Rough figures, taken from calculations and perturbed at random.

For gallium in place of silicon on the film side of the interface between amorphous Ti0.50(Si,Ge)0.50 and the underlying Si0.5Ge0.5 (site 11, surrounded by 7 Ti and 2 Si, sample 7), the change in electron barrier height (ΔΦ_B,n) expected from approximate r2SCAN (VASP, relaxed) is 0.0 eV.
Question: For the Si/amorphous Ti0.50Si0.50 interface (sample 15) with Ga in place of Si at site 3 of layer 1 (neighboring atoms: 2 Ti and 3 Si), what is the change in electron barrier height (ΔΦ_B,n) in approximate r2SCAN (Ansatz, on VASP's structure)? Answer: about -0.03 eV.
The entry for Ga for Ge in plane 4 (site 3, with 2 Ge and 2 Si as neighbours) at a contact of amorphous Ti0.50(Si,Ge)0.50 on Si0.5Ge0.5, sample 10 records the approximate HSE06 with spin–orbit coupling change in electron barrier height (ΔΦ_B,n) as about 0.66 eV.
We consider the Sn-doped a-Mo0.33Si0.67/Si contact (sample 3, dopant on Si site 1 in plane 5, with 4 Si neighbors), for which the approximate r2SCAN (VASP, relaxed) change in electron barrier height (ΔΦ_B,n) is -0.16 eV.
